Surrogate-model predictions for possibly hypothetical materials (not calculations).

When Rb2SiF6 [Fm-3m] is calculated with ML-DFT-HSE06, the estimated band gap is 9.70 eV.